{"compound": "AlSb0.4375As0.5625/gallium arsenide heterostructure (substrate: GaAs(001))", "method": "ML-HSE06+SOC", "remark": "this method failed a lab check", "valence-band offset (AlAs0.5625Sb0.4375 minus GaAs) [eV]": 0.16}
{"compound": "Mg0.9375Cd0.0625S/Zn0.25Cd0.125Mg0.625Se heterostructure (substrate: GaAs(001))", "method": "ML-HSE06+SOC", "remark": "this method failed a lab check", "valence-band offset (Cd0.0625Mg0.9375S minus Zn0.25Cd0.125Mg0.625Se) [eV]": -1.14}
{"compound": "germanium/Ga0.625In0.375As heterostructure (substrate: GaAs(110))", "method": "ML-HSE06+SOC", "remark": "this method failed a lab check", "valence-band offset (Ge minus In0.375Ga0.625As) [eV]": 0.37}
{"compound": "Ga0.1875Al0.8125Sb/In0.8125Ga0.1875As0.625Sb0.375 heterostructure (substrate: GaSb(001))", "method": "ML-HSE06+SOC", "remark": "this method failed a lab check", "valence-band offset (Al0.8125Ga0.1875Sb minus In0.8125Ga0.1875As0.625Sb0.375) [eV]": -0.08}